Machine-learning estimates, not calculations

ML-DFT-HSE06 run on α-quartz SiO2, complex formed by an oxygen interstitial and a fluorine interstitial (remark: shallow levels aren't counted) finished: transition level above valence band (-1/-3) = 5.3 eV